Machine-learning estimates for known or invented materials:

[ML-r2SCAN+rVV10] BiAs (space group R-3m): estimated band-gap energy = 0.0 eV
[ML-r2SCAN] Y9HfMnGa11Ag12 (space group P6_3/m): estimated band-gap energy = 0.0 eV
[ML-r2SCAN] SrCrSi (space group P4/nmm): estimated band-gap energy = 0.0 eV
[ML-r2SCAN] Li3Sc2IrO6 (space group C2): estimated band-gap energy = 2.8 eV
[ML-r2SCAN] Y3BPO (space group P2_1/m): estimated band-gap energy = 0.0 eV
[ML-r2SCAN] Co5C4F (space group C2/m): estimated band-gap energy = 0.0 eV
[ML-r2SCAN] Pr4SnTe3 (space group I4/mmm) (remark: 4f levels left out): estimated band-gap energy = 0.0 eV
[ML-r2SCAN] BaCa4LaSi2N2 (space group P4/mmm): estimated band-gap energy = 0.0 eV
[ML-r2SCAN] Pu8CoNiPt2 (space group P2/m): estimated band-gap energy = 0.0 eV
[ML-r2SCAN+rVV10] CuNi3Sn3Bi4 (space group P4bm): estimated band-gap energy = 0.0 eV
[ML-r2SCAN] Sc3Hf2Zr (space group P2_1/m): estimated band-gap energy = 0.0 eV
[ML-r2SCAN] Ag4SnAsPt2Au5 (space group P-1): estimated band-gap energy = 0.0 eV
[ML-r2SCAN+rVV10] Ni2SiTe4 (space group P21/m): estimated band-gap energy = 0.0 eV
[ML-r2SCAN] Zr2GeTe2 (space group P-3c1): estimated band-gap energy = 0.0 eV
[ML-r2SCAN] La2NiTl2 (space group Cmce): estimated band-gap energy = 0.0 eV
[ML-r2SCAN] Be2AlGe2N5 (space group C222_1): estimated band-gap energy = 3.9 eV